Estimates from a network trained on simulations for known or invented materials (not first-principles results).

orthorhombic As1 Dy4 Te3 (Cmmm)
functional: ML-GGA-PBEsol
shear elastic modulus: 38.3 GPa

trigonal C1 Ca1 N2 Nb2 (0001) (P-3m1)
functional: ML-r²SCAN
γ_surf: 1.76 J m⁻²

amorphous S-Se-P-Ge (31 at.% Se, 24 at.% P and 8 at.% Ge, balance S)
functional: ML-r²SCAN+rVV10
remark: a learned potential made the glass
Young modulus: 13.6 GPa

P63/mmc Ti2AlN(0001) on P63/mmc MoTe2(0001)
functional: ML-r²SCAN+rVV10 with HSE06 band edges
remark: this method failed a lab check
Φ_Bn: 0.41 eV

tetragonal Ag1 Br4 Sb1 (P4mm)
functional: ML-r²SCAN+rVV10
hole effective mass m_h*: 1.18 m_0

amorphous Fe-B-C (35 at.% B and 8 at.% C, balance Fe)
functional: ML-r²SCAN
remark: a learned potential made the glass
ρ: 6.82 g/cc

HfFeGaH (P4/nmm), (001) surface
functional: ML-r²SCAN
work function φ: 4.08 eV

a-SiO2/a-HfO2 heterostructure with a ternary oxide interlayer of 50 cation% Al and 50 cation% Pb
functional: ML-r²SCAN
remark: a learned potential made the glass; this method failed a lab check; the HfO2 is largely crystalline
V_t shift: -0.522 V